Estimates, from a fitted model

For each compound: ML-estimated formation enthalpy [eV atom⁻¹]; ML-estimated bulk modulus K [GPa]; ML-estimated shear modulus [GPa]; ML-estimated thermal conductivity [W m⁻¹ K⁻¹]; ML-estimated Debye temperature [K]
HfCo5: -0.23 180 72 18.3 360
MnDy2PdO5: -2.79 155 66 2.22 370
SrOs2: 0.13 156 50 10.8 210
SnY2Te4: -1.18 40.3 22 0.97 190
Pt4CuIr2: 0.02 272 100 42.2 290
Na2SrMo2O8: -2.39 49.7 26 2.04 350
HoPt: -1.19 119 39 30.7 210
Sn5Ni2: -0.21 94 40 39.0 270
Ti2FeOs: -0.49 226 120 61 450
Sr2V2ZnO8: -2.75 80 35 1.71 390
Pd2C: 0.10 172 46 26.2 270
Ba3CeZr2S9: -2.19 65 30 0.85 270
Cs2FeSnS4: -1.04 22.1 10 1.11 180
SnC: 0.49 139 100 161 460
P2IrN2O12: -1.16 19.3 14 3.02 270
TlFeO2: -1.31 66 25 3.50 240